Machine-learning estimates:

## Cr4N5 (P63/mmc, hexagonal)
ML-r²SCAN results
resistivity at 300 K: 27.7 μΩ cm

## La3P2Te (P-31m)
ML-r²SCAN+rVV10 results
plasma frequency: 3.06 eV